Estimates for ideal, clean interfaces

[ML-estimated r²SCAN+rVV10] Zr(0001) deposited on CaF2(111) (remark: this method failed a lab check: a work of adhesion's change between two substrates): work of separation W_sep = 0.78 J m⁻²
[ML-estimated r²SCAN+rVV10] Pbam PbZrO3(100) on P4/nmm NdOCl(001): work of separation W_sep = 0.55 J m⁻²
[ML-estimated r²SCAN+rVV10] I4/mmm TiGa3(101) on R-3m B(11-20) (remark: this method failed a lab check: work of separation): work of separation W_sep = 3.02 J m⁻²
[ML-estimated r²SCAN+rVV10] P4/nmm ZrSiS(001) on Fd-3m Ge(111) (remark: this method failed a lab check: work of separation): work of separation W_sep = 0.78 J m⁻²
[ML-estimated r²SCAN+rVV10] PaIr3(111) on a BaMg2Bi2(0001) substrate (remark: this method failed a lab check: work of separation): work of separation W_sep = 2.18 J m⁻²
[ML-estimated r²SCAN+rVV10] Pd2B(110) on a SnS(100) substrate (remark: this method failed a lab check: work of separation): work of separation W_sep = 1.12 J m⁻²
[ML-estimated r²SCAN+rVV10] YAg(110) on an Y2C(0001) substrate: work of separation W_sep = 1.81 J m⁻²
[ML-estimated r²SCAN+rVV10] LaN(100) on a trigonal GeO2(01-11) substrate: work of separation W_sep = 2.14 J m⁻²
[ML-estimated r²SCAN+rVV10] Ti2GaN(0001) on a NdPO4(010) substrate (remark: this method failed a lab check: work of separation): work of separation W_sep = 1.68 J m⁻²
[ML-estimated r²SCAN+rVV10] YbHg(100) on a FeSn(20-21) substrate: work of separation W_sep = 1.93 J m⁻²
[ML-estimated r²SCAN+rVV10] Ni3Sn4(100) on a Ti3B4(001) substrate: work of separation W_sep = 3.75 J m⁻²
[ML-estimated r²SCAN+rVV10] Pt3Si(110) on a triclinic HfZrO4(110) [baddeleyite (110)] substrate (remark: this method failed a lab check: work of separation): work of separation W_sep = 1.74 J m⁻²